Estimated by a model fitted to DFT

| Crystal | Space group | Case | Theory | Result |
|---|---|---|---|---|
| β-Si3N4 | P63/m | La substituting for Si immediately neighbouring the H_i defect | ML-HSE06 | binding energy (attraction positive) for La_Si(0) + H_i(+1) → La_Si–H_i(+1) 0.87 eV |
| polar orthorhombic HfO2 | - | Cd at a site normally held by Hf adjacent to one Sc atom in place of a host Hf atom | ML-estimated HSE06 | binding energy of the pair in charge state -1 0.5 eV |
| θ-Al2O3 | - | single Fe interstitial directly beside H at an interstitial site | ML-HSE06 | binding energy (positive if they attract) (Fe_i(+1) + H_i(+1) → Fe_i–H_i(+2)) -0.42 eV |
| rutile SnO2 | P42/mnm | nearest-neighbor pair of a C atom at an interstitial site and C replacing a Sn atom | ML-predicted HSE06 | binding energy, neutral complex from neutral partners 3.46 eV |
| zinc-blende ZnS | - | nearest-neighbor pair of a Fe atom at an interstitial site and a Mg_Zn substitution | ML-predicted HSE06 | binding energy with the Fermi level at the valence band's top 0.13 eV |
| tetragonal SrTiO3 | - | Mo_Sr substitutional defect directly beside an extra Cr atom between lattice sites | estimated HSE06 | complex binding energy, Mo_Sr(-1) + Cr_i(0) → Mo_Sr–Cr_i(-1) 1.2 eV |
| wurtzite AlN | - | complex of Ga in place of one Al atom and interstitial Cl | ML-predicted HSE06 | neutral complex dissociation energy 0.15 eV |
| cuprite (Cu2O) | - | B_Cu substitutional defect in the first coordination shell of Ge occupying one Cu site | ML-estimated HSE06 | E_B (neutral) 0.34 eV |
| diamond (C) | - | substitutional N on the C sublattice next to an extra, interstitial Fe atom | ML-estimated HSE06 | charge-neutral pair binding energy 2.81 eV |
| diamond-cubic Ge | Fd-3m | silicon replacing a germanium atom paired with an extra, interstitial nitrogen atom | estimated HSE06 | energy gain upon Si_Ge(0) + N_i(0) → Si_Ge–N_i(0) 0.49 eV |
| bixbyite In2O3 | - | first-neighbour pair formed by the Hf-on-In substitution and an extra Cr atom between lattice sites | surrogate HSE06 | binding energy of the pair in charge state +4 -1.14 eV |
| α-SnO | P4/nmm | Al_Sn-Ta_Sn pair | estimated HSE06 | binding energy (attraction positive) for Al_Sn(+1) + Ta_Sn(+1) → Al_Sn–Ta_Sn(+2) -0.16 eV |
| silicon | - | sulfur substituting for silicon paired with a lithium atom at an interstitial site | surrogate HSE06 | reaction energy gain for S_Si(0) + Li_i(+1) → S_Si–Li_i(+1) 0.69 eV |
| crystalline InGaZnO4, with Ga and Zn ordered in rows | - | substitutional Ag on the In sublattice next to Sn substituting for In | ML-estimated HSE06 | complex binding energy with E_F at the conduction band's bottom 0.76 eV |
| 4H-SiC | - | Mg_Si substitution beside Cl substituting for Si | ML-estimated HSE06 | complex binding energy for total charge +2 1.84 eV |
| 2H-WSe2 | P63/mmc | interstitial Cl atom in the first coordination shell of the Zn_W substitutional defect | surrogate HSE06 | energy released by the reaction Zn_W(-1) + Cl_i(+1) → Zn_W–Cl_i(0) 1.23 eV |